Neural-network predictions for materials that may not exist (not first-principles results)

* LaScO3–LaLuxY1−xO3 (x = 0.75) heterointerface on a (001) PrScO3 substrate: an ML model of a dielectric-dependent hybrid with spin–orbit coupling (remark: this method failed a lab check) electron barrier from the first layer into the second 0.71 eV
* Mg(RaO)2(PO4)2 (P21/c): ML-r2SCAN+U and HSE06 electronic permittivity 2.56
* PdAl2O4 (Pnma): ML-r2SCAN, quasi-harmonic to first order mean linear thermal expansion at 300 K by r2SCAN 6.3 10⁻⁶/K
* Nd3CrSe2 (Immm): ML-r2SCAN+rVV10 bulk modulus 66 GPa
* NbPd2Cu (I4/mmm): ML-r2SCAN resistivity at 300 K 25.8 μΩ cm
* amorphous (ZnO)0.776(Ga2O3)0.093(WO3)0.131: ML-r2SCAN (remark: a learned potential made the glass) static dielectric constant 13.5
* M-LiTa3O8(110)/zinc-blende ZnTe(100) interface: ML-r2SCAN+rVV10 with HSE06 band edges valence offset (film less substrate) -4.29 eV
* LaPtZn2 (P63/mmc): ML-r2SCAN plasma frequency 4.38 eV
* ordered Na0.5Li3.5Fe2O5 (P1): ML-HSE06 predicted band gap 3.94 eV
* Sc2Zn2CoN (R-3m), neutral v_{N}, N-rich limit: ML-r2SCAN formation energy 4.14 eV
* VNi5In (P4/mmm), neutral Va_{Ni}, Ni-rich limit: ML-r2SCAN formation energy 1.26 eV
* stack of two RhNiTe4 monolayers: ML-r2SCAN+rVV10 (remark: this method failed a lab check) work of separation 0.743 J/m²